Estimates for ideal, clean interfaces

crystal & functional & remark & result \\
\hline
P63/mmc Zr(0001) on Pmn21 Ag3PS4(010) & surrogate r2SCAN+rVV10 & this method failed a lab check: work of separation & separation work 3.2 J m⁻² \\
orthorhombic Pd3B (110) on CaCu5-type ThIr5 (11-21) & surrogate r2SCAN+rVV10 & - & separation work 4.1 J m⁻² \\
Pm-3m Ti3AlN(110) on P63/mcm Zr5Si3(10-10) & surrogate r2SCAN+rVV10 & - & separation work 4.3 J m⁻² \\
orthorhombic Ca2Si (011) on monoclinic Lu2WO6 (001) & surrogate r2SCAN+rVV10 & - & separation work 1.8 J m⁻² \\
hexagonal Ta2AlC (0001) on CsCl-type NdZn (100) & surrogate r2SCAN+rVV10 & - & separation work 3.6 J m⁻² \\
hcp Os (0001) on tetragonal W2B (001) & surrogate r2SCAN+rVV10 & - & separation work 6.3 J m⁻² \\
I4/mcm CuAl2(211) on Fd-3m YRh2(100) & surrogate r2SCAN+rVV10 & - & separation work 4 J m⁻² \\
monoclinic Hf2Te (001) on rhombohedral Sb (0001) & surrogate r2SCAN+rVV10 & - & separation work 0.6 J m⁻² \\
hexagonal Ti (10-10) on tetragonal TiGa3 (101) & surrogate r2SCAN+rVV10 & - & separation work 4.2 J m⁻² \\
Rh (001)/rutile-type MgF2 (100) interface & surrogate r2SCAN+rVV10 & this method failed a lab check: a work of adhesion's change between two substrates & ideal work of separation (W_sep) 0.6 J m⁻² \\
tetragonal CoSn2 (101) on wurtz-stannite AgCd2GaS4 (010) & surrogate r2SCAN+rVV10 & this method failed a lab check: work of separation & separation work 0.7 J m⁻² \\
orthorhombic InVO4 (011) on rhombohedral B6P (0001) & surrogate r2SCAN+rVV10 & - & separation work 2.8 J m⁻² \\
Fm-3m HoN(100) on P63mc CdSe(11-20) & surrogate r2SCAN+rVV10 & - & separation work 0.5 J m⁻² \\
Pnma Ni3B(001) on P4/mmm CuAu(110) & surrogate r2SCAN+rVV10 & - & separation work 3.4 J m⁻² \\
cubic HoTl (110) on cubic BaF2 (111) & surrogate r2SCAN+rVV10 & this method failed a lab check: work of separation & separation work 0.8 J m⁻² \\
Pd(001) on GeO2(100) (rutile structure) & surrogate r2SCAN+rVV10 & this method failed a lab check: a work of adhesion's change between two substrates & ideal work of separation (W_sep) 0.8 J m⁻² \\
rosiaite-type PbSb2O6 (11-20) on rhombohedral NdAlO3 (10-11) & surrogate r2SCAN+rVV10 & - & separation work 1.8 J m⁻² \\
bcc Cs (110) on rhombohedral LaAlO3 (10-14) & surrogate r2SCAN+rVV10 & this method failed a lab check: work of separation & separation work 0.5 J m⁻² \\
hexagonal Mo2GaC (0001) on anti-Ruddlesden-Popper Ca4P2O (001) & surrogate r2SCAN+rVV10 & this method failed a lab check: work of separation & separation work 2 J m⁻² \\
rhombohedral YOF (0001) on cubic BAs (111)B & surrogate r2SCAN+rVV10 & - & separation work 0.4 J m⁻² \\
Mo (110)/rutile-type IrO2 (100) interface & surrogate r2SCAN+rVV10 & this method has passed no lab check, and failed one on pairs that react & ideal work of separation (W_sep) 4.6 J m⁻² \\
Pna21 CdP2(110) on F-43m ZnS(100) & surrogate r2SCAN+rVV10 & - & separation work 1.3 J m⁻² \\
fcc Au (111) on cubic ZrB12 (100) & surrogate r2SCAN+rVV10 & - & separation work 2.4 J m⁻² \\
cubic BaTe (100) on cubic InSb (110) & surrogate r2SCAN+rVV10 & - & separation work 0.3 J m⁻² \\
rhombohedral RbDyO2 (10-14) on cubic GaSb (110) & surrogate r2SCAN+rVV10 & - & separation work 0.5 J m⁻² \\
tetragonal Co2B (101) on tetragonal Nb3B2 (100) & surrogate r2SCAN+rVV10 & - & separation work 4.8 J m⁻² \\
tetragonal NiF2 (100) on monoclinic TiS3 (001) & surrogate r2SCAN+rVV10 & - & separation work 0.3 J m⁻² \\
tetragonal SrTiN2 (001) on cubic ZnSe (110) & surrogate r2SCAN+rVV10 & - & separation work 0.6 J m⁻² \\
A15 Cr3Si (100) on hexagonal BeO (11-20) & surrogate r2SCAN+rVV10 & this method failed a lab check: work of separation & separation work 1.3 J m⁻² \\
monoclinic Ni5Ge3 (100) on orthorhombic BaAg2 (011) & surrogate r2SCAN+rVV10 & - & separation work 2 J m⁻² \\
cubic TaN (100) on skutterudite IrAs3 (100) & surrogate r2SCAN+rVV10 & this method failed a lab check: work of separation & separation work 1.7 J m⁻² \\
orthorhombic CaAg (010) on B2 HoMg (100) & surrogate r2SCAN+rVV10 & - & separation work 1.3 J m⁻² \\